Machine-learning estimates, not calculations

Within estimated r2SCAN+rVV10, R-3m Bi4Se3(0001) on R-3m RbLaSe2(11-20) (remark: this method failed a lab check: work of separation) is found to have an ideal work of separation of 0.37 J m-2.

Within estimated r2SCAN+rVV10, rhombohedral InSe(0001) with a monoclinic ZrS3(001) overlayer is found to have an ideal work of separation of 0.28 J m-2.

cubic NdMg2(110) with a hexagonal Ti(10-10) overlayer was studied in estimated r2SCAN+rVV10, where its ideal work of separation equals 2.76 J m-2.

Within estimated r2SCAN+rVV10, Pnnm Pd2B(010) on Im-3m Nb(110) is found to have an ideal work of separation of 3.92 J m-2.

Within estimated r2SCAN+rVV10, TiO2(101) [I41/amd] with an orthorhombic ZrO2(110) overlayer is found to have an ideal work of separation of 1.85 J m-2.

Within estimated r2SCAN+rVV10, cubic YMg(110) with an orthorhombic Cu2SnTe3(010) overlayer is found to have an ideal work of separation of 1.58 J m-2.

tetragonal BiOI(001) with a tetragonal BaTe2(101) overlayer was studied in estimated r2SCAN+rVV10, where its ideal work of separation equals 0.27 J m-2.

Within estimated r2SCAN+rVV10, Fm-3m CoSi2(110) on I-4 ZnGa2Se4(100) (remark: this method failed a lab check: work of separation) is found to have an ideal work of separation of 1.02 J m-2.